Values estimated by a neural network for real and hypothetical materials (not first-principles results)

When Ac₁₅AsNaO₄₈Y₁₅ in P1 is calculated with ML-HSE, the predicted E_gap is 5.0 eV. When O₁₂Si₄TeTl₂ in P6₃/m is calculated with ML-HSE, the predicted E_gap is 4.6 eV. We ran ML-HSE on ThCuPSe in P3m1 and found that its predicted E_gap is 1.5 eV. When As36H44 in P-1 is calculated with ML-HSE, the predicted E_gap is 2.8 eV.